Estimates, from a fitted model

For each compound: ML-estimated transverse velocity [km/s]; ML-estimated Debye temperature Θ_D [kelvin]; ML-estimated highest phonon frequency [cm⁻¹]; ML-estimated formation enthalpy [eV per atom]; ML-estimated thermal conductivity [W/m·K]
Ag0.95Pd0.05 [Fm-3m, no. 225], 1.73, 230, 183, -0.01, 308
Ta1.15Fe0.85Sb, 2.63, 310, 268, -0.23, 8.3
Na0.02Rb0.98C0.97, 1.58, 160, 1822, 0.01, 1.64
AgGa0.21In0.79Te2, 1.55, 160, 193, -0.30, 1.11
As1.54Bi0.46S1.06Se1.94 [Pnma], 1.71, 200, 324, -0.18, 0.71
As2CaCs2O7, 2.30, 290, 906, -2.16, 1.36
Ca0.7Sr0.3P2Ni1.92, 3.64, 410, 367, -0.87, 29.3
TlBr3, 1.05, 100, 220, -0.58, 0.433
EuPt0.15Pd2.85B0.48 [Pm-3m], 1.93, 220, 355, -0.68, 15.0
Ti1.2Zr1.8GeC2, 4.46, 610, 629, -0.99, 26.3
BaAgSb0.94P0.06 [P63/mmc], 2.16, 220, 170, -0.80, 1.85
Fe2KTe2, 1.67, 170, 250, -0.47, 1.30
Mg7N9Nd2SbTa2, 3.58, 450, 749, -1.19, 2.90
CsAlSi1.8Ge0.2O6, 3.44, 450, 1151, -3.07, 2.23
ScSb2Ru, 2.48, 280, 253, -0.67, 11.6
Ir2PdV6, 3.07, 400, 321, -0.33, 11.2
KHfCl, 1.93, 200, 229, -1.28, 2.39
Sc0.25Yb0.75 [P63/mmc, no. 194], 1.33, 130, 160, -0.04, 1.64
EuO5TeTl, 2.31, 280, 745, -1.97, 2.63
P2S3, 2.10, 230, 557, -0.25, 2.91
Cu0.68Rb0.32InO2, 2.50, 330, 667, -1.54, 3.61
GaO9Yb5, 3.00, 410, 671, -3.51, 4.19
Ca2O4Ti [R-3, no. 148], 4.36, 570, 738, -3.43, 3.47
LuCo0.26Ni0.74Sb, 2.53, 300, 213, -0.85, 2.59